Surrogate-model predictions

{"compound": "Fm-3m ZrN(100) on Fm-3m Ir2P(111)", "method": "estimated r2SCAN+rVV10", "W_sep [J/m^2]": 3.19}
{"compound": "cubic NdSb(100)/cubic MgO(100) junction", "method": "estimated r2SCAN+rVV10", "remark": "this method failed a lab check: work of separation", "W_sep [J/m^2]": 0.55}
{"compound": "P63/mmc Cr2AlC(0001) on R-3c LaCuO3(11-20)", "method": "estimated r2SCAN+rVV10", "W_sep [J/m^2]": 4.81}
{"compound": "orthorhombic NiSb2(010)/cubic YRh2(110) junction", "method": "estimated r2SCAN+rVV10", "W_sep [J/m^2]": 2.67}